Surrogate-model predictions

estimated HSE06 predicts that migration of the Hf interstitial in zinc-blende CdTe [F-43m] (q = +2) has a migration barrier of 1.37 eV.

estimated HSE06 predicts that Y migration by the interstitial mechanism in ZnTe [F-43m] (zinc-blende, charge +1) has a migration barrier of 1.31 eV.

surrogate r2SCAN predicts that vacancy-assisted diffusion of substitutional Hf on C sites in rock-salt TaC [Fm-3m] has a migration barrier of 4.19 eV.

surrogate r2SCAN predicts that Hf migration by the interstitial mechanism in GaSb [F-43m] (zinc-blende, charge +1) has a migration barrier of 1.72 eV.